Estimated by a model fitted to DFT

A single N interstitial directly beside one Sc atom in place of a host Hf atom in monoclinic HfO2 (P21/c) was studied in ML-HSE06, where its neutral binding energy equals 2.57 eV.